Predictions of a model fitted to DFT for known or invented materials.

* orthorhombic Pd₆Sn₅Y₃ (Immm, No. 71): ML-r2SCAN meta-GGA plasmonic quality −ε1/ε2 at 633 nm 0.1
* hexagonal Bi₃Co₈Pd₃W₂ (P6₃/m, No. 176): ML-r2SCAN meta-GGA plasmonic quality −ε1/ε2 at 633 nm 0.0
* tetragonal Ag₉Ir₃RuSb₃Te₂ (P4/mmm, No. 123): ML-r2SCAN meta-GGA plasmonic quality −ε1/ε2 at 633 nm 0.1
* tetragonal AuCaCuZn (P4mm, No. 99): ML-r2SCAN meta-GGA plasmonic quality −ε1/ε2 at 633 nm 1.4
* cubic Al₄Au₆Pd₁₃ (Im3̄m, No. 229): ML-r2SCAN meta-GGA plasmonic quality −ε1/ε2 at 633 nm 0.5
* monoclinic ordered LaAl₃.₅In₁.₅ (P2/m, No. 10): ML-r2SCAN meta-GGA plasmonic quality −ε1/ε2 at 633 nm 0.5
* tetragonal AuIr₃Si₄Y₂ (P4̄m2, No. 115): ML-r2SCAN meta-GGA plasmonic quality −ε1/ε2 at 633 nm 0.5
* monoclinic Al₁₂Mg₃Ni₂Rh₂ (C2/c, No. 15): ML-r2SCAN meta-GGA plasmonic quality −ε1/ε2 at 633 nm 0.1